Machine-learning estimates, not calculations

We ran estimated HSE06 on Al on Hf's site next to As on O's site in monoclinic HfO2 (P21/c) and found that its energy gain upon Al_Hf(-1) + As_O(+7) → Al_Hf–As_O(+6) is 3.83 eV. When substitutional Sn on the Al sublattice beside C substituting for O in α-Al2O3 is calculated with surrogate HSE06, the binding energy (positive if they attract) (C_O(+2) + Sn_Al(+1) → C_O–Sn_Al(+3)) is 0.12 eV. We ran estimated HSE06 on Cr migration by the interstitial mechanism in ZrO2 (P42/nmc) (tetragonal, charge +3) and found that its hopping barrier for long-range diffusion is 2.23 eV. We ran ML-estimated HSE06 on the nearest-neighbour pair of a single Cr atom replacing C and a single Ti atom replacing Si in 4H-SiC (P63mc) and found that its binding energy evaluated at the valence band's top is 0.75 eV. We ran ML-estimated HSE06 on the Cl_N–V_N complex in charge state +3 in AlN (P63mc) (wurtzite) and found that its diffusion barrier is 4.72 eV. When Nb on Ga's site next to Re on Ga's site in zinc-blende GaAs is calculated with surrogate HSE06, the binding energy (positive if they attract) (Nb_Ga(+1) + Re_Ga(0) → Nb_Ga–Re_Ga(+1)) is 0.31 eV. When Mg on Ga's site next to Te on N's site in α-GaN is calculated with surrogate HSE06 (remark: shallow levels aren't counted), the +3/+2 thermodynamic level (from VBM) is 0.12 eV. We ran surrogate HSE06 on the W_Ge-H_i complex in rutile GeO2 and found that its binding energy (positive if they attract) (Fermi level at the conduction band's bottom) is 0.37 eV.